Machine-learning estimates, not calculations

I4/mcm Nb5Ge3(110) on Cmcm YSi(001)
functional: ML-r2SCAN+rVV10
work of separation: 2.78 J/m²

P63mc KSnAs(10-10) on Pa-3 RuSe2(100)
functional: ML-r2SCAN+rVV10
work of separation: 0.85 J/m²

La2BiO2(101) deposited on RbDyS2(0001)
functional: ML-r2SCAN+rVV10
remark: this method failed a lab check: work of separation
work of separation: 0.64 J/m²

TiSi2(010) [Fddd] deposited on ScPd3(111)
functional: ML-r2SCAN+rVV10
work of separation: 3.32 J/m²

ZnGa2O4(110) deposited on Li2S(110)
functional: ML-r2SCAN+rVV10
work of separation: 1.37 J/m²

ZrPtGe(100) deposited on MoB2(10-14)
functional: ML-r2SCAN+rVV10
work of separation: 3.41 J/m²

Ir(110) deposited on Sb2S3(101)
functional: ML-r2SCAN+rVV10
remark: this method failed a lab check: work of separation
work of separation: 2.81 J/m²

ZnSe(100) deposited on Pb2ZrTiO6(110) [perovskite (100)]
functional: ML-r2SCAN+rVV10
work of separation: 1.09 J/m²

P63/mmc Ti2GaN(0001) on Pnma PbCl2(001)
functional: ML-r2SCAN+rVV10
remark: this method failed a lab check: work of separation
work of separation: 2.02 J/m²

SnF3(100) deposited on Si(100)
functional: ML-r2SCAN+rVV10
work of separation: 0.96 J/m²

In2Si2O7(110) deposited on ZnCN2(110)
functional: ML-r2SCAN+rVV10
work of separation: 0.95 J/m²

Tc(10-10) deposited on Nd2O2Te(103)
functional: ML-r2SCAN+rVV10
remark: this method failed a lab check: work of separation
work of separation: 1.81 J/m²

MgSe(100) deposited on RbF(100)
functional: ML-r2SCAN+rVV10
work of separation: 0.55 J/m²

Rb2S3(100) deposited on HfSe3(001)
functional: ML-r2SCAN+rVV10
work of separation: 0.26 J/m²

TaRu(101) deposited on Sr2NBr(10-11)
functional: ML-r2SCAN+rVV10
remark: this method failed a lab check: work of separation
work of separation: 0.93 J/m²

Zr2Ni(101) deposited on SrAs(10-10)
functional: ML-r2SCAN+rVV10
remark: this method failed a lab check: work of separation
work of separation: 2.33 J/m²